NbAs2RhO9 (#111); ML-r²SCAN; electron effective mass: 0.95 mₑ
NaPu2Mg4N9 (Pnma); ML-HSE; estimated VBM–CBM gap: 1.31 eV
P63mc GaN(11-20) on Cmc21 Ca3Ti2O7(110); ML-r2SCAN+rVV10 with HSE06 band edges; VBO (GaN − Ca3Ti2O7): 1.65 eV
Sb3Ta on amorphous HfO2 with 4.5 O/nm² between them; ML-r²SCAN (remark: a learned potential made the glass; this method failed a lab check); effective work function: 4.77 eV
C17H17NO4Zn (#5), evaluated at temperature T = 300 K; ML-r²SCAN; κ_lat without phonon-isotope scattering: 1.30 W m-1 K-1
potassium praseodymium sulfide (KPrS2) (#166), evaluated at temperature T = 300 K; ML-r2SCAN+rVV10; κ_lat without phonon-isotope scattering: 4.4 W m-1 K-1
Cs-Au-Bi compound CsAu2Bi3 (#164); ML-r²SCAN; compression modulus: 25.9 GPa
Cs-Au compound Cs5Au6 (#123); ML-r²SCAN; E_form: -0.31 eV atom⁻¹
NiTa3Pt12 (P4/mmm); ML-r²SCAN; Drude plasma frequency: 2.30 eV
zinc oxysulfate (#11), substitutional N impurity at the O site (N_O), defect formation energy minimized over growth conditions; ML-r2SCAN with HSE06 band edges (remark: further charges may be stable); midgap formation energy: 2.97 eV
ZnCrTeO6 (#1), evaluated at temperature T = 300 K; ML-r2SCAN+U; κ_lat without phonon-isotope scattering: 5.5 W m-1 K-1
Ca2LaAlO (P4/mmm); ML-r²SCAN; Drude plasma frequency: 1.03 eV
C2H8N5O3P (#14); ML-r2SCAN+rVV10; hole effective mass: 7.9 mₑ
Zr-Nb-Al compound Zr4NbAl3 (#123); ML-GGA-PBEsol; shear modulus: 42.4 GPa
cadmium(0001) in contact with zirconia(111) (baddeleyite type); ML-r2SCAN+rVV10 (remark: this method failed a lab check); work of interfacial separation per unit area: 0.52 J/m2
Y-Lu-Zn-Cu compound YLu2ZnCu4 (#51), (001) surface; ML-r²SCAN; surface energy γ: 1.18 J/m2
DyO6Ge6 (100) surface (#38); ML-r²SCAN; surface energy γ: 0.40 J/m2
tetragonal bismuth oxychloride (001)/cubic lead sulfide (100) interface; ML-r2SCAN+rVV10 (remark: this method failed a lab check); interface separation energy: 0.32 J/m2
SnO2 (P42/mnm), interstitial Ag; an ML model of the study of a defect (r2SCAN, against HSE06's band edges) (remark: further charges may be stable); defect formation energy for a midgap Fermi level, minimized over the allowed atomic chemical potentials: 3.47 eV
a-As27Sb23Te50; ML-r²SCAN (remark: a learned potential made the glass); low-frequency dielectric constant: 36.0
a-Hf0.79Al0.21OxNy (N/(N+O) = 0.5); ML-r2SCAN with HSE06's shift (remark: a learned potential made the glass; this method failed a lab check); estimated E_Tauc: 3.36 eV
a-In0.57Al0.43O1.5; ML-r2SCAN+rVV10 (remark: a learned potential made the glass); E: 120 GPa
hafnium oxide with a crystalline cobalt metal gate; ML-r²SCAN (remark: a learned potential made the glass; this method failed a lab check); effective work function: 4.46 eV
Na15In4 (I-43d); ML-r²SCAN; Drude plasma frequency: 2.21 eV
Y4GaTe3 (I-43m); ML-r2SCAN+D4; compression modulus: 62 GPa
La5Si3/SiGe(110) stack; ML-r2SCAN with HSE06 band edges (remark: this method failed a lab check); Ec − EF at the interface: 0.66 eV
Ag4OsO4 (I4/m); ML-r2SCAN+rVV10; hole effective mass: 2.36 mₑ
LiAgMgSiS4 (Pc); ML-HSE; electronic contribution to the dielectric constant: 4.40
C18H12CrF6 (001) surface (#2); an ML model of the study of adsorption in HSE06+D4 (starting from r2SCAN+rVV10's structures); HSE06-D4 adsorption energy of CO: -0.27 eV
monolayer ZrS3 on Nb(100); ML-r2SCAN+rVV10 with HSE06 band edges (remark: this method failed a lab check); Ec − EF at the interface: -0.03 eV
monolayer WSSe (Se side down) supported on copper(111); ML-r2SCAN+rVV10; energy per unit area to separate the interface into unrelaxed slabs: 0.73 J/m2
Ti2Pd3/aluminum arsenide (110) stack; ML-r2SCAN with HSE06 band edges (remark: this method failed a lab check); Ec − EF at the interface: 0.82 eV